Machine-learning estimates, not calculations

At the estimated hybrid DFT (HSE06) level, Ni_i-Nb_Zr in monoclinic ZrO2 (#14) shows a binding energy (positive if they attract) (Fermi level at the host's own trapped hole's level) of -0.46 eV.

According to ML-hybrid DFT (HSE06), Na_i-V_Ge in diamond-cubic Ge (#227) has a binding energy (positive if they attract) (v_Ge(-1) + Na_i(+1) → v_Ge–Na_i(0)) of 0.72 eV.

According to estimated hybrid DFT (HSE06), Au on C's site next to interstitial N in 3C-SiC (F-43m) has a binding energy (positive if they attract) (Au_C(+1) + N_i(+1) → Au_C–N_i(+2)) of 0.86 eV.

According to estimated hybrid DFT (HSE06), Ti_Si-Lu_Si in β-Si3N4 has a binding energy (positive if they attract) (Lu_Si(-1) + Ti_Si(-2) → Lu_Si–Ti_Si(-3)) of -0.85 eV.

According to ML-estimated hybrid DFT (HSE06), V_Ga-Sr_Ga in wurtzite GaN has a binding energy (positive if they attract) (between neutral defects) of 2.37 eV.

At the surrogate hybrid DFT (HSE06) level, Se_Si-Ga_Si in diamond cubic Si shows a binding energy (positive if they attract) (between neutral defects) of 1.89 eV.

According to estimated hybrid DFT (HSE06), Na_i-Li_Ge in rutile GeO2 (#136) has a binding energy (positive if they attract) (Fermi level at the conduction band's bottom) of 2.02 eV.

According to surrogate hybrid DFT (HSE06), Ni_i-K_Hf in o-HfO2 (#29) has a binding energy (positive if they attract) (between neutral defects) of 4.78 eV.

At the surrogate hybrid DFT (HSE06) level, Zn_Ge-C_Si in zinc-blende SiGe (an ordered alloy) shows a binding energy (positive if they attract) (C_Si(0) + Zn_Ge(-2) → C_Si–Zn_Ge(-2)) of 0.3 eV.

At the ML-hybrid DFT (HSE06) level, S_O-N_O in bixbyite In2O3 (#206) shows a binding energy (positive if they attract) (N_O(+1) + S_O(+2) → N_O–S_O(+3)) of 1.53 eV.

According to estimated hybrid DFT (HSE06), P_Mo-Nb_Mo in 2H-MoS2 (#194) has a binding energy (positive if they attract) (Nb_Mo(-1) + P_Mo(0) + h⁺ → Nb_Mo–P_Mo(0)) of 0.15 eV.

According to ML-predicted hybrid DFT (HSE06), Re on Cu's site next to a vacancy of O in Cu2O (Pn-3m) has a binding energy (positive if they attract) (Re_Cu(+2) + v_O(0) → Re_Cu–v_O(+2)) of 0.08 eV.

According to estimated hybrid DFT (HSE06), Be_i-Zr_Al in alpha-Al2O3 has a binding energy (positive if they attract) (Fermi level at the valence band's top) of -0.75 eV.

According to ML-predicted hybrid DFT (HSE06), Ta_La-Ga_Al in rhombohedral perovskite LaAlO3 has a binding energy (positive if they attract) (between neutral defects) of 0.14 eV.

According to estimated hybrid DFT (HSE06), Ta_Al-Si_Al in wurtzite AlN has a binding energy (positive if they attract) (between neutral defects) of 1.04 eV.

According to ML-predicted hybrid DFT (HSE06), N_i-V_B in hexagonal BN has a binding energy (positive if they attract) (v_B(-1) + N_i(0) → v_B–N_i(-1)) of 4.34 eV.